Machine-learning estimates, not calculations

the Ir (100)/K₂SnCl₆ (100) interface was studied in surrogate r2SCAN+rVV10 (remark: this method failed a lab check: work of separation), where its separation work equals 0.53 J m⁻².
Within surrogate r2SCAN+rVV10, Pm-3m TiIr3(100) on Pm-3m LaPd3(100) is found to have a separation work of 4.51 J m⁻².
Within surrogate r2SCAN+rVV10, Fm-3m ErSb(100) on Im-3m Ta(110) is found to have a separation work of 2.51 J m⁻².
P63/mmc Be(0001) on I4/mcm Nb5Ge3(211) was studied in surrogate r2SCAN+rVV10, where its separation work equals 3.39 J m⁻².
Within surrogate r2SCAN+rVV10, Pnma SrRuO3(100) on R-3c LaCuO3(01-12) is found to have a separation work of 2.85 J m⁻².
the PrCd (111)/rhombohedral Al₂O₃ (0001) interface was studied in surrogate r2SCAN+rVV10 (remark: this method failed a lab check: work of separation), where its separation work equals 2 J m⁻².
the Mn₅Ge₃ (101̄0)/fcc Co (110) interface was studied in surrogate r2SCAN+rVV10, where its separation work equals 3.59 J m⁻².
the ThN (100)/Ba₂NF (101̄4) interface was studied in surrogate r2SCAN+rVV10 (remark: this method failed a lab check: work of separation), where its separation work equals 1.04 J m⁻².
the Pt₂Si (112)/Zr₂Si (211) interface was studied in surrogate r2SCAN+rVV10, where its separation work equals 3.64 J m⁻².
the Ti₂GaC (0001)/GaP (100) interface was studied in surrogate r2SCAN+rVV10 (remark: this method failed a lab check: work of separation), where its separation work equals 3.64 J m⁻².
the TiH₂ (112)/Te₂SO₇ (010) interface was studied in surrogate r2SCAN+rVV10 (remark: this method failed a lab check: work of separation), where its separation work equals 0.8 J m⁻².
Within surrogate r2SCAN+rVV10, the Zn (0001)/TiS₂ (0001) interface (remark: this method failed a lab check: work of separation) is found to have a separation work of 0.82 J m⁻².
Within surrogate r2SCAN+rVV10, the NiSi₂ (110)/CdCl₂ (0001) interface (remark: this method failed a lab check: work of separation) is found to have a separation work of 0.24 J m⁻².
Pnma LaLuO3(100) on P63/mmc MoSe2(0001) was studied in surrogate r2SCAN+rVV10, where its separation work equals 0.46 J m⁻².
Within surrogate r2SCAN+rVV10, P42/mnm MoO2(100) on Cmcm YGe3(010) is found to have a separation work of 2.55 J m⁻².
the Ge₂ON₂ (110)/YTaO₄ (111̄) interface was studied in surrogate r2SCAN+rVV10, where its separation work equals 1.18 J m⁻².
Within surrogate r2SCAN+rVV10, the NdAlO₃ (101̄4)/LiB₃O₅ (100) interface is found to have a separation work of 1.92 J m⁻².
Within surrogate r2SCAN+rVV10, Pb (001) deposited on Ta₂C (0001) (remark: this method has passed no lab check, and failed one on pairs that react) is found to have an ideal work of separation (W_sep) of 2.56 J m⁻².
the Co₂FeSi (111)/Ni₃Sn₄ (100) interface was studied in surrogate r2SCAN+rVV10, where its separation work equals 3.99 J m⁻².
Within surrogate r2SCAN+rVV10, the CaPtF₆ (011̄2)/Ga₂AsP (100) [zincblende (110)] interface is found to have a separation work of 0.64 J m⁻².
the Zr (0001)/DyH₂ (111) interface was studied in surrogate r2SCAN+rVV10, where its separation work equals 2.18 J m⁻².
Within surrogate r2SCAN+rVV10, the YSb (100)/Nb₃Si₂ (100) interface is found to have a separation work of 1.91 J m⁻².
the Ag (100)/ZrMo₂ (100) interface was studied in surrogate r2SCAN+rVV10, where its separation work equals 2.76 J m⁻².
the ZrB₂ (112̄0)/PbSb₂O₆ (101̄2) interface was studied in surrogate r2SCAN+rVV10 (remark: this method failed a lab check: work of separation), where its separation work equals 3.48 J m⁻².